Surrogate-model predictions

1. Fm-3m gold (111)/I4/mcm Ta₂Ni (211) interface: ML-r²SCAN+rVV10 work of separation W_sep 4.16 J m-2
2. P4mm barium titanate (100)/Fm-3m ceria (110) interface: ML-r²SCAN+rVV10 work of separation W_sep 1.83 J m-2